Values estimated by a neural network for possibly hypothetical materials (not first-principles results).

* Sr2PbSnTe4 (R-3m, No. 166), (01-15) surface plane: ML-r2SCAN+rVV10 surface energy 0.4 J/m2
* InKI3 (P21/c, No. 14), (201) surface plane: ML-r2SCAN+rVV10 surface energy 0.2 J/m2
* Ti3S (P4/nmm), (001) surface: ML-DFT-PBEsol surface energy 0.3 J/m2
* RhPtGa2 (Cmcm, No. 63), (010) surface plane: ML-DFT-r2SCAN surface energy 1.2 J/m2
* La3Zn14Be (P-62m, No. 189), (10-10) surface plane: ML-DFT-r2SCAN surface energy 1.1 J/m2
* HfTi4N4 (C2/m), (30-1) surface: ML-DFT-PBEsol surface energy 1.8 J/m2
* Lu2Fe3Cu4P4Pb3O9 (I4/mmm, No. 139), (321) surface plane: ML-DFT-r2SCAN surface energy 0.9 J/m2
* cubic perovskite SrTcO3, (100) surface plane: ML-DFT-r2SCAN surface energy 1.4 J/m2
* La4Ni2Au5 (P2/m, No. 10), (001) surface plane: ML-DFT-r2SCAN surface energy 0.9 J/m2
* Cs13S2 (P-1, No. 2), (010) surface plane: ML-RPBE surface energy 0.0 J/m2
* YPt2In (Fm-3m, No. 225), (111) surface plane: ML-DFT-r2SCAN surface energy 1.2 J/m2
* SrCu9Ge2 (P-31m), (10-11) surface: ML-DFT-r2SCAN surface energy 1.2 J/m2
* Ta2Cr3Co (R-3m, No. 166), (10-17) surface plane: ML-DFT-r2SCAN surface energy 3.3 J/m2
* La12Hf3SiN8 (Cmcm, No. 63), (001) surface plane: ML-r2SCAN+rVV10 surface energy 0.9 J/m2
* ScTi2N2 (C2/m, No. 12), (001) surface plane: ML-DFT-r2SCAN surface energy 2.1 J/m2
* Ba2NiWO6 (P21/c, No. 14), (001) surface plane: ML-r2SCAN+U surface energy 1.1 J/m2
* Cu5Hf6O12 (P-62m, No. 189), (11-20) surface plane: ML-DFT-r2SCAN surface energy 1.1 J/m2
* YAu2In2 (Pmmn, No. 59), (121) surface plane: ML-DFT-r2SCAN surface energy 0.9 J/m2
* Nd4GeSe4 (C2/m, No. 12), (101) surface plane: ML-DFT-r2SCAN surface energy 0.5 J/m2
* Ni2Ge3O8 (C2/m, No. 12), (100) surface plane: ML-DFT-r2SCAN surface energy 0.7 J/m2
* CoLuIn2 (P21/m, No. 11), (10-1) surface plane: ML-DFT-r2SCAN surface energy 1.0 J/m2
* C6H6N2O5 (P-1, No. 2), (101) surface plane: ML-r2SCAN+rVV10 surface energy 0.2 J/m2
* PaAsO4 (I41/a, No. 88), (112) surface plane: ML-DFT-r2SCAN surface energy 0.5 J/m2
* Dy4Ag5Bi8Te2S9 (Pmma, No. 51), (011) surface plane: ML-r2SCAN+rVV10 surface energy 0.6 J/m2
* Ba9In9Pd4Pt2 (Cmcm, No. 63), (130) surface plane: ML-DFT-r2SCAN surface energy 0.6 J/m2
* YOsP (Imma, No. 74), (121) surface plane: ML-DFT-r2SCAN surface energy 1.3 J/m2
* MgNiGe2O6 (R3), (10-10) surface: ML-DFT-r2SCAN surface energy 1.5 J/m2
* La5ScC5 (Cm), (131) surface: ML-DFT-r2SCAN surface energy 0.8 J/m2
* Pt4Rh3 (R-3m, No. 166), (10-17) surface plane: ML-DFT-r2SCAN surface energy 2.0 J/m2
* AgHg2GaS4 (Cm, No. 8), (11-1) surface plane: ML-DFT-r2SCAN surface energy 0.2 J/m2
* Mn6GaSiN2 (Fm-3m, No. 225), (100) surface plane: ML-DFT-r2SCAN surface energy 1.2 J/m2
* Zr3BiTe (P21/m), (10-1) surface: ML-DFT-r2SCAN surface energy 0.7 J/m2